Sr2BN2I (P21/m), T = 300 K | ML-r2SCAN | phonon thermal conductivity of the isotopically pure crystal 1.64 W m-1 K-1
Sr2YTaO6 (C2/m), T = 300 K | ML-r2SCAN | phonon thermal conductivity of the isotopically pure crystal 2.80 W m-1 K-1
olivine-type MgMnGeO4, T = 300 K | ML-r2SCAN+U | phonon thermal conductivity of the isotopically pure crystal 6.1 W m-1 K-1
YRhF6 (R-3), T = 300 K | ML-r2SCAN | phonon thermal conductivity of the isotopically pure crystal 3.15 W m-1 K-1
CsAl(NH2)4 (P4/n), temperature: 300 | ML-r2SCAN+rVV10 | average lattice thermal conductivity κ_L at 300 K without isotope scattering (Boltzmann transport equation, r2SCAN) 1.63 W m-1 K-1
LiMnSb (P4/nmm) | ML-r2SCAN | average lattice thermal conductivity κ_L at 300 K without isotope scattering (Boltzmann transport equation, r2SCAN) 6.4 W m-1 K-1
RbNiO (I4/mmm), at 300 K | ML-r2SCAN | phonon thermal conductivity of the isotopically pure crystal 2.64 W m-1 K-1
KIO3 (Pnma), temperature: 300 | ML-r2SCAN | average lattice thermal conductivity κ_L at 300 K without isotope scattering (Boltzmann transport equation, r2SCAN) 1.04 W m-1 K-1
ZnTe2O3 (Pnma) | ML-r2SCAN+rVV10 | average lattice thermal conductivity κ_L at 300 K without isotope scattering (Boltzmann transport equation, r2SCAN) 1.91 W m-1 K-1
CsCaVS4 (Pnma), T = 300 K | ML-r2SCAN+rVV10 | phonon thermal conductivity of the isotopically pure crystal 0.75 W m-1 K-1
Li2AgBi3Se6 (C2/m), T = 300 K | ML-r2SCAN | phonon thermal conductivity of the isotopically pure crystal 0.69 W m-1 K-1
RbSc4HO7 (R3) | ML-r2SCAN | average lattice thermal conductivity κ_L at 300 K without isotope scattering (Boltzmann transport equation, r2SCAN) 4.7 W m-1 K-1
LaCrO3 (Pnma), at 300 K | ML-r2SCAN+U | phonon thermal conductivity of the isotopically pure crystal 6.8 W m-1 K-1
Ti3Fe10Cu10O26 (P-1), at 300 K | ML-r2SCAN+U | phonon thermal conductivity of the isotopically pure crystal 6.3 W m-1 K-1
Li5InSe4 (Pbca), temperature: 300 | ML-r2SCAN+rVV10 | average lattice thermal conductivity κ_L at 300 K without isotope scattering (Boltzmann transport equation, r2SCAN) 1.66 W m-1 K-1
SrSc8Cd3Se16 (Cc) | ML-r2SCAN | average lattice thermal conductivity κ_L at 300 K without isotope scattering (Boltzmann transport equation, r2SCAN) 1.46 W m-1 K-1
SnBi4Pb3O14 (Ima2), at 300 K | ML-r2SCAN | phonon thermal conductivity of the isotopically pure crystal 1.14 W m-1 K-1
CdAl4As4S (I-4), temperature: 300 | ML-r2SCAN | average lattice thermal conductivity κ_L at 300 K without isotope scattering (Boltzmann transport equation, r2SCAN) 12.1 W m-1 K-1
CaYInTe3 (P3m1), temperature: 300 | ML-r2SCAN | average lattice thermal conductivity κ_L at 300 K without isotope scattering (Boltzmann transport equation, r2SCAN) 1.25 W m-1 K-1
NaIn3Sb2TeSe (P1) | ML-r2SCAN | average lattice thermal conductivity κ_L at 300 K without isotope scattering (Boltzmann transport equation, r2SCAN) 1.91 W m-1 K-1
ordered Cs1.5Rb0.5CuP (Pm) | ML-r2SCAN | average lattice thermal conductivity κ_L at 300 K without isotope scattering (Boltzmann transport equation, r2SCAN) 0.57 W m-1 K-1
K2Na2BeP2 (R-3m), at 300 K | ML-r2SCAN | phonon thermal conductivity of the isotopically pure crystal 2.22 W m-1 K-1
Ga4SnB4Sb2Te2S5 (P-1) | ML-r2SCAN+rVV10 | average lattice thermal conductivity κ_L at 300 K without isotope scattering (Boltzmann transport equation, r2SCAN) 8.2 W m-1 K-1
BaO (Pm-3n) | ML-r2SCAN+rVV10 | average lattice thermal conductivity κ_L at 300 K without isotope scattering (Boltzmann transport equation, r2SCAN) 4.7 W m-1 K-1